Predictions of a model fitted to DFT for real and hypothetical materials

Compound & Space group & Functional & VB spin splitting [meV] \\
\hline
BaNa2Li22Cd2P10 & Imma & ML-r2SCAN + SOC & 0.0 \\
RbCoZnH6 & P312 & ML-r2SCAN + SOC & 69.2 \\
orthorhombic Rb-Cd-Pb-Sn compound Rb₄Cd₂PbSn & Amm2, No. 38 & ML-r2SCAN + SOC & 8.2 \\
cubic CsSbO₃ & Fd-3m, No. 227 & ML-r2SCAN + SOC & 0.0 \\
orthorhombic Ba₂MgS₃ (barium magnesium sulfide) & Pnma, No. 62 & ML-r2SCAN + SOC & 0.0 \\
orthorhombic MgAl₂Zn₃₃Se₃₄ (magnesium aluminum zinc selenide) & P2₁2₁2, No. 18 & ML-r2SCAN + SOC & 0.0 \\
orthorhombic LiThAcSe₄ (lithium thorium actinium selenide) & Imma, No. 74 & ML-r2SCAN + SOC & 0.0 \\
orthorhombic GdNbON₂ & Fddd, No. 70 & ML-r2SCAN + SOC & 0.0 \\